Crystal  Space group  Method  Predicted band gap [eV]
SrAgBiRhF9  Cmme, No. 67  ML-HSE06  3.65